Estimated by a model fitted to DFT

| Compound | Functional | W_sep [J m-2] |
|---|---|---|
| cubic LaH2(110) deposited on trigonal ZrTe2(0001) | ML-r2SCAN+rVV10 | 1.1 |
| Pnma Ni2Si(001) on Pm-3m PrMg(111) | ML-r2SCAN+rVV10 | 3.3 |